Surrogate-model predictions

compound & space group & case & theory & remark & result \\
\hline
zinc-blende AsGa & F-43m & strontium–strontium defect pair (Sr$_{Ga}$–Sr$_{Ga}$) & ML-estimated HSE06 & shallow levels aren't counted & transition level below conduction band (-1/-2) 0.85 eV \\
α-GaN & - & magnesium–iron defect pair (Mg$_{Ga}$–Fe$_{i}$) & estimated HSE06 & - & binding energy (positive if they attract) (Mg_Ga(-1) + Fe_i(+2) → Mg_Ga–Fe_i(+1)) 1.46 eV \\
4H-CSi & P6$_3$mc & germanium–hydrogen defect pair (Ge$_{Si}$–H$_{i}$) & estimated HSE06 & - & binding energy (positive if they attract) (Fermi level at the conduction band's bottom) -0.02 eV \\
anatase O$_2$Ti & I4$_1$/amd & migration of the vanadium interstitial, charge state +2 & ML-predicted r2SCAN & - & migration barrier 1.19 eV \\
orthorhombic N$_2$OSi$_2$ & Cmc2$_1$ & migration of the tin interstitial, charge state 0 & ML-predicted r2SCAN & - & migration barrier 0.85 eV \\
m-O$_2$Zr & - & barium–sodium defect pair (Ba$_{Zr}$–Na$_{i}$) & ML-estimated HSE06 & - & binding energy (positive if they attract) (Fermi level at the host's own trapped hole's level) -0.3 eV \\
C & Fd-3m & B on C's site next to Te on C's site & ML-estimated HSE06 & - & binding energy (positive if they attract) (B_C(-1) + Te_C(0) → B_C–Te_C(-1)) 0.62 eV \\
fcc Al & Fm-3m & aluminum-vacancy-assisted migration of aluminum-site bromine & estimated r2SCAN & - & migration barrier 0.93 eV \\
polar orthorhombic HfO$_2$ & Pca2$_1$ & migration of the silver interstitial, charge state -1 & ML-estimated r2SCAN & - & migration barrier 1.19 eV \\
α-quartz GeO$_2$ & P3$_1$21 & migration of the carbon interstitial, charge state +2 & surrogate HSE06 & - & migration barrier 1.32 eV \\
cubic MgO & Fm-3m & beryllium–carbon defect pair (Be$_{i}$–C$_{i}$) & ML-HSE06 & - & binding energy (positive if they attract) (Be_i(+2) + C_i(+1) → Be_i–C_i(+3)) -0.47 eV \\
diamond-cubic Ge & - & tellurium–lithium defect pair (Te$_{Ge}$–Li$_{i}$) & estimated HSE06 & - & binding energy (positive if they attract) (Te_Ge(+2) + Li_i(+1) + 2 e⁻ → Te_Ge–Li_i(+1)) 0.06 eV \\
h-BN & - & nitrogen–chromium defect pair (N$_{B}$–Cr$_{i}$) & ML-estimated HSE06 & - & binding energy (positive if they attract) (N_B(+1) + Cr_i(+1) → N_B–Cr_i(+2)) 1.15 eV \\
cubic In$_2$O$_3$ & - & tantalum–nitrogen defect pair (Ta$_{In}$–N$_{i}$) & surrogate HSE06 & shallow levels aren't counted & transition level above valence band (+4/+3) 0.45 eV \\
cubic TeZn & - & copper–nickel defect pair (Cu$_{Zn}$–Ni$_{i}$) & ML-predicted HSE06 & - & binding energy (positive if they attract) (Cu_Zn(-1) + Ni_i(0) → Cu_Zn–Ni_i(-1)) 0.23 eV \\
β-Ga$_2$O$_3$ & - & lithium–vacancy defect pair (Li$_{Ga}$–V$_{Ga}$) & surrogate HSE06 & - & binding energy (positive if they attract) (Li_Ga(-2) + v_Ga(-2) → Li_Ga–v_Ga(-4)) -0.81 eV \\
monoclinic HfO$_4$Zr & Pc & indium–nitrogen defect pair (In$_{Hf}$–N$_{O}$), long-range-ordered alloy & ML-HSE06 & shallow levels aren't counted & transition level below conduction band (+2/+1) 3.62 eV \\
cubic InP & F-43m & arsenic–cadmium defect pair (As$_{In}$–Cd$_{In}$) & ML-estimated HSE06 & - & binding energy (positive if they attract) (between neutral defects) 1.28 eV \\
wurtzite AlN & P6$_3$mc & arsenic–magnesium defect pair (As$_{N}$–Mg$_{Al}$) & surrogate HSE06 & shallow levels aren't counted & transition level above valence band (+1/0) 1.38 eV \\
InGaZnO$_{4}$ & P2/m & substitutional Si impurity at the Ga site neighboring a substitutional B impurity at the Zn site, alloy in an ordered configuration & ML-estimated HSE06 & - & binding energy (positive if they attract) (Fermi level at the conduction band's bottom) -0.1 eV \\
hexagonal La$_2$O$_3$ & P-3m1 & iron–zinc defect pair (Fe$_{La}$–Zn$_{La}$) & ML-predicted HSE06 & - & binding energy (positive if they attract) (Fe_La(0) + Zn_La(-1) → Fe_La–Zn_La(-1)) 0.26 eV \\
alpha-quartz O$_2$Si & - & fluorine–sulfur defect pair (F$_{O}$–S$_{O}$) & surrogate HSE06 & - & binding energy (positive if they attract) (F_O(-1) + S_O(0) → F_O–S_O(-1)) 0.72 eV \\
cubic O$_3$Y$_2$ & - & germanium–strontium defect pair (Ge$_{Y}$–Sr$_{Y}$) & ML-HSE06 & shallow levels aren't counted & transition level above valence band (+1/0) 0.66 eV \\
tetragonal HfO$_4$Si & I4$_1$/amd & barium–fluorine defect pair (Ba$_{Si}$–F$_{O}$) & ML-predicted HSE06 & shallow levels aren't counted & transition level above valence band (+2/+1) 0.74 eV \\